Surrogate-model predictions (not calculations).

[ML-r2SCAN+rVV10] melt-quenched amorphous TiO2–Ta2O5–WO3 (69.5 mol% TiO2, 22 mol% Ta2O5, 8.5 mol% WO3) (remark: a learned potential made the glass): density ρ = 5.72 g/cm^3
[ML-r2SCAN+rVV10] monolayer WS2 on HfTe2: work of separation without relaxation = 0.26 J/m^2
[ML-r2SCAN] K2Cr3S6 (C2/m), (001) surface: surface energy γ = 0.41 J/m^2
[ML-r2SCAN+rVV10 with HSE06 band edges] Pb(111) on top of La-ended X1 oxyorthosilicate-type La2SiO5(010): barrier height ΦBn = 2.42 eV
[ML-r2SCAN+rVV10] hexagonal ZrNi3(10-10) deposited on cubic NaBr(100) (remark: this method failed a lab check): work of separation = 0.73 J/m^2
[ML-r2SCAN] K8Na3Ir13 (R-3m): ΔEf = 0.16 eV/atom
[ML-r2SCAN] TaNi4Al5 (P4/mmm): incompressibility = 174 GPa
[ML-r2SCAN+U] Be2GaO3F (100) surface (P4/nmm), from the bulk band edges: valence band maximum below the vacuum level = 7.72 eV
[ML-r2SCAN] Cu4ZnIn4 (I4/mmm): estimated band gap = 0.00 eV
[ML-r2SCAN+rVV10] cubic CoSi(110) deposited on cubic ThN(100) (remark: this method failed a lab check): work of separation = 2.59 J/m^2
[ML-r2SCAN] Hf10Al5In9Ni6Rh (P2): estimated band gap = 0.00 eV
[ML-r2SCAN+rVV10 with HSE06 band edges] rhombohedral GeSb2Te4(0001) with a tetragonal MgGeP2(001) overlayer: band offset VBM(MgGeP2) − VBM(GeSb2Te4) = -0.65 eV